Estimates, from a fitted model

For each compound: ML-estimated thermal conductivity [W/(m K)]; ML-estimated highest phonon frequency [cm⁻¹]; ML-estimated melting point [kelvin]
BeAl1.89Cr0.11O4 18, 919, 2225
Cr$_2$VAl intermetallic (Fm-3m) 15, 350, 1755
terbium holmium oxide TbHoO$_3$ 2.3, 616, 2496
CsK2I3 1.2, 104, 873
YBrO 3.9, 528, 1657
K2Li2Ag2W2O9 1.1, 923, 1025
Y$_2$(WO$_4$)$_3$ 2.8, 990, 1401
KZnBi intermetallic 2.1, 171, 911